Formula  Symmetry  Case  Functional  Remark  Result
glassy Nb24Sb5Se71 (at.%)  -  -  ML-r²SCAN+rVV10  a learned potential made the glass  energy of formation -0.5 eV per atom
Ti2VCsAl2  P-6m2  -  ML-DFT (r2SCAN)  -  ΔE_f 0.0 eV per atom
La in Co at 750 K  -  -  ML-DFT (r2SCAN)  -  GB segregation free energy -2.0 eV
B6Sb  P21  -  ML-r²SCAN, quasi-harmonic to first order  -  average linear CTE at 300 K (r2SCAN) 4 ppm/°C
BaSr2MgSi2O8  P-3m1  Al substituting for Si, in the growth that favours it most  ML-r²SCAN with HSE06 band edges  further charges may be stable  formation energy for E_F in the middle of the band gap -0.4 eV
amorphous SiO2–HfO2 dielectric stack incorporating a layer of Ba–Pm–O with cation fractions of 75% Ba and 25% Pm  -  -  ML-DFT (r2SCAN)  a learned potential made the glass; this method failed a lab check; the HfO2 is largely crystalline  ΔV_T -1.19 V
LaHo3Mg2InAu3  P4/mbm  -  ML-DFT (r2SCAN)  -  bulk resistivity at room temperature 66 μΩ-cm
glassy Ga18Ge27Sb14Te41 (at.%)  -  -  ML-r²SCAN+D3  a learned potential made the glass  predicted band gap excluding tail states 1.1 eV
PrGd3Ho3Sc9S24  P1  -  ML-DFT (r2SCAN)  -  valence-band hole effective mass 1.0 mₑ
Ta5B6 on β-Ga2O3(001)  -  -  ML-DFT (r2SCAN)  -  γ_int 1.6 J m⁻²
In7FeP8  F-43m  at 300 K  ML-r²SCAN+rVV10  -  isotopically pure lattice thermal conductivity 35 W m⁻¹ K⁻¹
silver gallium selenide (AgGaSe2)  I-42d  neutral Ag monovacancy, Ag-rich  ML-r²SCAN+rVV10  -  E_form 0.6 eV
amorphous Si86Nb14 oxynitride with 30% N  -  -  ML-r²SCAN with HSE06's shift  a learned potential made the glass; this method failed a lab check  predicted optical gap E_opt from Tauc extrapolation 3.7 eV
Li on 6H-SiC(0001)  -  -  ML-DFT (r2SCAN)  -  γ_int 1.2 J m⁻²
Na4LuSc3O8  C2/c  -  ML-r²SCAN+U  -  valence-band hole effective mass 2.6 mₑ
Cu2Ru(100) surface  Cmce  -  an ML model of the study of adsorption in HSE06 (starting from r²SCAN's structures)  -  E_ads(S) from HSE06 -1.7 eV
ordered Ga0.25Al0.75N  Cm  -  ML-DFT (r2SCAN)  -  valence-band hole effective mass 1.6 mₑ
cadmium telluride (CdTe)  P63mc  Sb substituting for Te  ML-hybrid DFT (HSE06)  further charges may be stable  ε(0/-1) − E_v 0.4 eV
C18H12CrF6  P-1  C monovacancy  ML-r²SCAN+rVV10 with HSE06 band edges  further charges may be stable  ε(0/-1) − E_v 2.7 eV
glassy Ti0.56Te0.44O1.36N0.43  -  -  an ML model of a learned potential  -  ρ_mass 4.7 g cm⁻³
TiMoO4F2  P1  -  ML-r²SCAN+rVV10  -  valence-band hole effective mass 3 mₑ
film of niobium(110) on yttrium tantalate (010) (M′-fergusonite type)  -  -  ML-r²SCAN+rVV10 with HSE06 band edges  -  electron Schottky barrier 1.2 eV
Mg6Sn2IrRu(041) surface  Cmcm  -  ML-DFT-PBEsol  -  γ_surf 1.0 J m⁻²
AgZnGaTe3  Cm  Ni on Zn's site  ML-hybrid DFT (HSE06)  further charges may be stable  ε(+1/0) − E_v 0.0 eV
amorphous As83Sc9Mg8 oxide  -  -  ML-DFT (r2SCAN)  a learned potential made the glass  predicted bandgap with tail states 3.3 eV
a-SiO2/a-HfO2 (Ce oxide layer, 3.6×10¹⁴ cations cm⁻²)  -  -  ML-DFT (r2SCAN)  a learned potential made the glass; this method failed a lab check; the HfO2 is largely crystalline  ΔV_T -0.49 V
glassy In2O3–TiO2–SnO2 (33.3 mol% In2O3, 48 mol% TiO2, 18.7 mol% SnO2)  -  -  ML-r²SCAN+rVV10  a learned potential made the glass  energy of formation -2.4 eV per atom
LaAl0.75Lu0.25O3/BiGaO3 on KTa0.5Nb0.5O3(001)  -  -  an ML model of a dielectric-dependent hybrid+SOC  this method failed a lab check  valence band offset (LaAl0.75Lu0.25O3 relative to BiGaO3) -0.7 eV
Ir2Co  P-3m1  (01-11) surface  ML-DFT (r2SCAN)  -  electron work function 5.3 eV
MgZn2O3  P61  -  ML-DD-r²SCANH with spin-orbit coupling  -  predicted energy gap 4.7 eV
Al0.8125Ga0.1875N/In0.375Al0.625N on GaN(0001)  -  -  ML-HSE06+SOC  this method failed a lab check  conduction band offset (In0.375Al0.625N relative to Al0.8125Ga0.1875N) -1.4 eV
P-1 Ca2V2O7(001) on Fm-3m CsF(110), fit 4  -  -  ML-r²SCAN+rVV10 with HSE06 band edges  -  valence band offset (Ca2V2O7 relative to CsF) 0.7 eV